Estimated by a model fitted to DFT

1. HfO2 in Pca21, vacancy on the Hf sublattice in the first coordination shell of a single La atom replacing Hf: surrogate HSE06 (remark: shallow levels aren't counted) thermodynamic charge transition level (-1/-2) from the valence band 1.97 eV
2. 4H-SiC in P63mc, substitutional Sb on the C site and Te substituting for Si on neighbouring sites: ML-HSE06 (remark: shallow levels aren't counted) thermodynamic charge transition level (+3/+1) from the valence band 1.58 eV